ML estimates for real and hypothetical materials (not calculations)

compound & space group & system & functional & result \\
\hline
Ag2CuPd5 & I4/mmm, No. 139 & - & ML-r²SCAN & imaginary part of the interband dielectric function at 0.75 eV 38.0 \\
MgMnY & Imma, No. 74 & - & ML-r²SCAN & longitudinal sound velocity 4.78 km/s \\
Y2Cu3ZnGe4 & P-4m2 & - & ML-r²SCAN & optical absorption per unit volume of a small spherical particle in water between 700 and 1350 nm 5.55 μm²/μm³ \\
LaPt2Y & Amm2, No. 38 & - & ML-r²SCAN & reflectivity (550 nm) 43.4 % \\
S2Sc3Te6Y & P4_1, No. 76 & - & ML-HSE & predicted minimum direct band gap 0.77 eV \\
As4CO & P3m1 & - & ML-r²SCAN & longitudinal sound velocity 3.52 km/s \\
Rb2Pu2AuBr9 & I4/mmm & - & ML-r²SCAN+rVV10 & frequency of the highest longitudinal optical (LO) mode at the Γ point 204 cm^-1 \\
Ni5ScSn & P-1, No. 2 & (001) surface plane & ML-r²SCAN & mean tensile surface stress (τ11 + τ22)/2 1.97 N/m \\
Ga2HfO5 & C2/c, No. 15 & - & ML-r²SCAN & phonon free energy at 298 K 42 meV per atom \\
Ba3Zn & Pnma & - & ML-r²SCAN & cohesive energy (E_coh) 1.95 eV/atom \\
AlAsCo2Nb2 & I-42d, No. 122 & - & ML-r²SCAN & highest shear-mode piezoelectric charge coefficient 6.9 pC/N \\
CuTaWO7 & P-1 & - & ML-r²SCAN+U & pressure coefficient of the band gap dE_g/dP 11 meV/GPa \\
GaGeS2Te3 & R-3m, No. 166 & - & ML-r²SCAN & imaginary part of the interband dielectric function at 1 eV 6.3 \\
Sr4Au & Pm-3m & - & ML-r²SCAN & lowest plasmon energy 3.0 eV \\
Rh4W6Y & R-3, No. 148 & - & ML-r²SCAN & ε″(633 nm) 31.1 \\
ordered Mg0.75Cd0.25Te & I-4m2, No. 119 & evaluated at temperature T = 300 K & ML-r²SCAN+rVV10 & 100 × κC/(κP + κC) 1.5 \\